Estimates from a network trained on simulations (not calculations).

Q: What does ML-HSE06 with spin-orbit coupling give for PbRu2O6 in P-31m?
A: The predicted band gap is 0.89 eV.

Q: What does ML-r2SCAN give for amorphous La51Al29Ga20 oxide (remark: a learned potential made the glass)?
A: The energy of formation (E_form) is -3.23 eV per atom.

Q: What does ML-HSE06 on a learned potential's paths give for interstitial Se (Se_i) diffusion in SrSe in Fm-3m (path: the easiest)?
A: The migration barrier Em is 0.21 eV.

Q: What does ML-r2SCAN give for Sr2Al2HfO7 in Pna21?
A: The average lattice thermal conductivity κL at room temperature without isotope scattering (Boltzmann transport equation, r2SCAN) is 2.18 W/m·K.

Q: What does ML-r2SCAN give for Hf2PdSi2 in Immm?
A: The G-modulus is 95 GPa.

Task: estimate the ML-HSE06+SOC result for the junction between ZnxCd1−xSe (x = 0.5) and In0.8125Ga0.1875As0.375P0.625, pseudomorphic on InP(001) (remark: this method failed a lab check).
Answer: CBO (second layer relative to the first layer) -0.11 eV

Q: What does ML-r2SCAN+rVV10 give for non-crystalline In15Ge7Se78 (remark: a learned potential made the glass)?
A: The formation energy relative to the pure elements is -0.20 eV per atom.

Q: What does ML-r2SCAN+rVV10 give for the Al3Sc(111)–CeO2(111) (fluorite type) interface (remark: this method failed a lab check)?
A: The work of separation (WoS) is 1.89 J m⁻².

Q: What does ML-r2SCAN+rVV10 with HSE06 band edges give for P_Se in Zn2SnSe4 in I-42m (remark: further charges may be stable)?
A: The (0/1−) charge transition level above the VBM is 0.91 eV.

Q: What does ML-r2SCAN give for Cu8O8(FO3) in Fmm2?
A: The plasma frequency is 1.26 eV.

Q: What does ML-r2SCAN+rVV10, without spin-orbit coupling, averaged at 300 K, over all directions give for Sr3Mn2(CN2)5 in C2/m?
A: The direction-averaged hole mass is 2.94 mₑ.

Task: estimate the ML-r2SCAN+D3 result for amorphous Ge40As8Te46S6 (remark: a learned potential made the glass).
Answer: energy of formation (E_form) 0.05 eV per atom

Q: What does ML-r2SCAN give for LiSrYbAlSbS2 in R-3m?
A: The B0 is 51.6 GPa.

Task: estimate the ML-r2SCAN result for the (Zn_Nb + Nb_Zn) defect complex in BiZnNbO6 in P-421m (charge: 0).
Answer: formation energy of a close antisite pair 0.48 eV

Q: What does ML-HSE06+SOC give for the junction between In0.5Ga0.5As0.9375Sb0.0625 and Sn, pseudomorphic on Si0.25Ge0.75(001) (remark: this method failed a lab check)?
A: The VBO (first layer relative to the second layer) is -0.38 eV.

Q: What does ML-r2SCAN+U give for SrFe2Co2O7 in Pnma?
A: The predicted band gap is 1.58 eV.

Q: What does ML-r2SCAN and r2SCAN+rVV10 give for C8H5LiO4 in Pm?
A: The εs is 4.32.

Q: What does ML-r2SCAN give for Ba3SrAg8Si4S16 in P-42m?
A: The high-frequency dielectric constant ε∞ (r2SCAN) is 5.59.

Q: What does ML-r2SCAN+rVV10 give for non-crystalline Ge22Sb20Se58 (remark: a learned potential made the glass)?
A: The formation energy relative to the pure elements is -0.17 eV per atom.

Task: estimate the ML-r2SCAN+rVV10 result for non-crystalline 46SnO2·27ZnO·27MgO (remark: a learned potential made the glass).
Answer: E-modulus 123 GPa

Q: What does ML-r2SCAN+rVV10 with HSE06 band edges give for the RuAl(110)–Sr-terminated SrSnO3(010) (orthorhombic perovskite type) interface?
A: The electron barrier height is 0.20 eV.

Q: What does ML-r2SCAN+rVV10 with HSE06 band edges give for a film of tetragonal YB4(001) on stannite-type Ag2ZnSnS4(001) (remark: this method failed a lab check)?
A: The electron barrier height is 0.33 eV.

Q: What does ML-r2SCAN with HSE06 band edges give for a film of Ba on β-Ga2O3(001) (remark: this method failed a lab check)?
A: The electron barrier height is -0.17 eV.

Q: What does ML-r2SCAN+rVV10 give for PdCoMnMo4B7N7SeS7Cl6 (0001) in P-3?
A: The ionisation energy is 5.86 eV.

Q: What does ML-r2SCAN+rVV10 give for amorphous Ge23Sb26Se19Te32 (remark: a learned potential made the glass)?
A: The mass density (ρ) is 5.49 g/cm^3.

Q: What does ML-r2SCAN give for amorphous Sb59As34Te7 (remark: a learned potential made the glass)?
A: The static relative permittivity is 39.1.

Task: estimate the ML-r2SCAN+rVV10 result for C13H17NO3S3 (010) in P-1.
Answer: ionisation energy 4.88 eV

Q: What does ML-r2SCAN give for the (211) surface of Mg2AgPd in Fm-3m?
A: The surface energy σ is 1.19 J m⁻².

Task: estimate the ML-HSE06+SOC result for the junction between ZnS1−xSex (x = 0.625) and AlP, pseudomorphic on GaAs0.8125Sb0.1875(001) (remark: this method failed a lab check).
Answer: CBO (second layer relative to the first layer) -0.29 eV

Q: What does ML-r2SCAN give for NiRh5Pt4 in P4/mmm?
A: The ΔEf is -0.02 eV per atom.

Task: estimate the ML-r2SCAN result for Zn2GaPN4 in I-4.
Answer: high-frequency dielectric constant ε∞ (r2SCAN) 5.16

Task: estimate the ML-RPBE result for TlAlP2 (110) in I-42d.
Answer: RPBE ΔE_ads(*O) -0.07 eV